These notes report only estimates from a machine-learned model of what the named methods would give, not calculations or measurements. Some random noise has been added.

For the complex binding energy for neutral pair from neutral constituents (positive = bound) of a defect pair of a substitutional Mn impurity and a substitutional Mg impurity in diamond-cubic germanium, ML-predicted HSE06 yields about 0.7 eV.
Q: What is the ML-predicted r2SCAN interfacial work of separation for the Sr(111)-on-V2C(111) interface carrying a sheet density of 1.1e15 B atoms per cm² (remark: not checked against measurements)? A: about 2.09 J/m².
Our ML-predicted HSE06 estimate of the association energy (positive if bound) for neutral defects for a complex of vanadium on the Si site and Zr on the Ge site in zinc blende SiGe (F-43m, chemically ordered alloy) is 2.16 eV.
For reference, the ML-predicted HSE06 incremental binding energy (separate cluster and interstitial minus the combined complex, all neutral) for a complex of one vacancy and three B on adjoining lattice sites in diamond cubic Si (Fd3̄m, no. 227) after capturing one O atom in an interstitial position is 1.99 eV.
ML-predicted r²SCAN+rVV10 predicts the relaxed interfacial work of separation for Au(111) on TaSi2(11-21) with Ti impurities at 1.0e15 cm⁻² between them (remark: this method has passed no lab check, and failed one on pairs that react) to be about 4.38 J/m².
For Sn occupying one Ge site located at the Ge(110)/Rh boundary (remark: an idealized interface), the segregation energy (minimum dopant energy over interface sites minus its energy within the semiconductor) expected from ML-predicted r2SCAN is -0.3 eV.
For Sb at a site normally held by Si at the plane of contact between Er2Pt and Si(100) (remark: an idealized interface), the dopant segregation energy (positive if the dopant prefers the semiconductor interior to every interface site) at the ML-predicted r2SCAN level of theory is -1.0 eV.
Note that the ML-predicted r2SCAN work of separation after relaxation for the interface between Na(110) and Ti-terminated Ti5Si3(10-11) containing 0.40 ML of O (remark: not checked against measurements) is 0.49 J/m².
For Ni on Si's site next to interstitial Pd in diamond cubic Si (Fd-3m), we find the ML-predicted HSE06 binding energy E_b for neutral defects (energy cost of separating the pair) to be 1.4 eV.
For a pair made of Zn replacing Hf and Ge replacing Hf in HfZrO4 (Pc, No. 7, an ordered alloy), the ML-predicted HSE06 binding energy E_b for neutral pair from neutral constituents (energy cost of separating the pair) is 0.28 eV.
For Te substituting for Si sitting between the a-Nb0.9Ti0.1O2.45 film and the SiGe(100) surface (remark: an idealized interface; a learned potential made the glass), the segregation energy (best interface site versus semiconductor bulk, negative values favour pile-up) expected from ML-predicted r2SCAN is -2.1 eV.
Based on ML-predicted HSE06, the binding energy Eb (> 0 is attractive) for neutral pair from neutral constituents for a substitutional silver impurity at the gallium site neighboring the arsenic vacancy (Ag_Ga–V_As) in GaAs is estimated at 2.4 eV.
The ML-predicted HSE06 value of the binding energy (neutral pair from neutral constituents, > 0 is attractive) for Al on Si's site next to interstitial Co in zinc-blende SiGe (F-43m, an ordered alloy) is 1.1 eV.
The entry for a Ge–O defect pair (GeB–ON) in c-BN records the ML-predicted HSE06 Eb (neutral pair from neutral constituents, positive means attraction) as 1.2 eV.
Here the binding energy E$_{b}$ for neutral defects (positive means attraction) for Cl on O's site next to Li on Zr's site in monoclinic ZrO2 (P21/c) is given by ML-predicted HSE06 as 6.1 eV.
For a film of Ir(111) on polar orthorhombic hafnia-type HfO2(110) with 13.7 atoms of Zr per square nanometre at the interface (remark: not checked against measurements), the interfacial work of separation (both surfaces relaxed, impurity retained by the one that binds it more strongly) expected from ML-predicted r2SCAN is 2.3 J/m².
Turning to Fe(110)/NaCl(110) with 6.1 atoms of Al per square nanometre between film and substrate (remark: this method failed a lab check: a work of adhesion's change between two substrates), the ML-predicted r²SCAN+rVV10 relaxed work of separation (impurity left on the energetically preferred surface) amounts to 0.5 J/m².
For one Mn atom in an interstitial position attached to the BiV cluster in diamond cubic Si (Fd-3m), we find the ML-predicted HSE06 trapping energy (energy released when the neutral cluster binds one more neutral interstitial) to be 2.63 eV.
